Estimated by a model fitted to DFT

Calculations on Bi_Si–V_Si pair in charge state 0 in Si in Fd-3m (diamond-cubic) with surrogate r2SCAN yield a migration barrier of 1.94 eV.